monoclinic Y2Mo3O12 in C2/c, No. 15
functional: ML-HSE06
optical dielectric constant: 3.81

amorphous SiO2/HfO2 with a mixed-oxide dipole layer (75% W, 25% Be)
functional: ML-r2SCAN
remark: a learned potential made the glass; this method failed a lab check; the HfO2 is largely crystalline
ΔVt: -0.082 V

Si1−xGex (x = 0.78125)/Si1−xGex (x = 0.4375) heterojunction on Ge(001)
functional: ML-HSE06 + spin-orbit coupling
remark: this method failed a lab check
conduction band step from Si0.21875Ge0.78125 to Si0.5625Ge0.4375: -0.37 eV

bcc Na(100)/orthorhombic SrHfO3(010)
functional: ML-r²SCAN+rVV10
remark: this method failed a lab check
work of separation: 0.86 J/m²

monoclinic K3Tl4InHg2Br16 in P21/c, No. 14
functional: ML-r²SCAN and r²SCAN+rVV10
ε(0): 12.0

orthorhombic BaBi2Te4 in Pnma, No. 62, neutral tellurium vacancy, under tellurium-rich conditions
functional: ML-r2SCAN
E_f: 1.71 eV

PbSnO3/BiAlxSc1−xO3 (x = 0.25) heterojunction on NaNbO3(001)
functional: an ML model of a dielectric-dependent hybrid + spin-orbit coupling
remark: this method failed a lab check
valence band step from BiAl0.25Sc0.75O3 to PbSnO3: -0.32 eV

Ti3FePd12 in P-4m2, Fe and Pd on each other's sites, charge: 0
functional: ML-r2SCAN
energy required to interchange two atoms on nearby lattice sites: 0.09 eV

(120) orthorhombic CuVO4 surface in Pbcn, No. 60
functional: an ML model of the study of adsorption in HSE06 (starting from r²SCAN's structures)
CO adsorption energy (HSE06): -0.60 eV

melt-quenched amorphous HfO2–TeO2 (53 mol% HfO2, 47 mol% TeO2)
functional: ML-r²SCAN with HSE06's shift
remark: a learned potential made the glass; this method failed a lab check
estimated optical band gap (Tauc): 3.91 eV

monolayer SnS2 on Zn(0001)
functional: ML-r²SCAN+rVV10 with HSE06 band edges
remark: this method failed a lab check
Schottky barrier to the conduction band: 0.16 eV

Ba2Rh5O9 in P4/mmm
functional: ML-r2SCAN
ħω_p (r²SCAN): 2.57 eV

tetragonal Zr4Co4Si7 in I4/mmm, No. 139, Co and Si on each other's sites, charge: 0
functional: ML-r2SCAN
energy required to interchange two atoms on nearby lattice sites: 1.84 eV

monoclinic TiO(001) on orthorhombic LaYO3(001)
functional: ML-r²SCAN+rVV10 with HSE06 band edges
remark: this method failed a lab check
Schottky barrier to the conduction band: 2.07 eV

orthorhombic CrAu in Pmm2, No. 25, Au and Cr on each other's sites, charge: 0
functional: ML-r2SCAN
energy required to interchange two atoms on nearby lattice sites: 0.69 eV

triclinic Mn2HoGa3S8 in P1, No. 1
functional: ML-r²SCAN+rVV10
remark: 4f levels left out
estimated band-gap energy: 1.73 eV